# Predictions of a model fitted to DFT for materials that may not exist

With ML-r²SCAN, we obtain for LiCu2Se2 (P-421m) an atomic volume of 18.1 Å³ per atom.